ML-r2SCAN gives PdRuSi in Pnma a daylight through a 10 nm film of 22.8 %.

ML-r2SCAN gives Hf2CP in R-3m a daylight through a 10 nm film of 36.8 %.

ML-r2SCAN predicts that YZrPSe in R3m has a daylight through a 10 nm film of 52.0 %.

ML-r2SCAN gives Y₃Au₄In₄ in Immm a daylight through a 10 nm film of 25.0 %.

ML-r2SCAN gives BaSn4 in I4/mmm a daylight through a 10 nm film of 19.9 %.

ML-r2SCAN gives Ag₈Zn₄In in C2/m a daylight through a 10 nm film of 28.5 %.

ML-r²SCAN+rVV10 gives La₂ZnSbBi₃ in P4̄m2 a daylight through a 10 nm film of 23.5 %.

ML-r2SCAN gives Al6Cu8Be15 in Fm-3m a daylight through a 10 nm film of 15.5 %.

ML-r2SCAN gives CaRh₃Ga₂ in P6mm a daylight through a 10 nm film of 32.2 %.

ML-r2SCAN gives Hf₃B₂Mo₃CN₂ in Pm a daylight through a 10 nm film of 23.5 %.

ML-r2SCAN gives Ba₂Fe₃CuSn₄ in P4̄m2 a daylight through a 10 nm film of 33.7 %.

ML-r2SCAN predicts that YSn in Pnma has a daylight through a 10 nm film of 27.8 %.